# Values estimated by a neural network for known or invented materials (not calculations)

| formula | space group | functional | E − E_VBM of occupied surface states [eV] |
|---|---|---|---|
| tetragonal Ca2OTe(100) surface | P4/nmm, #129 | ML-r2SCAN+rVV10 | 0.274 |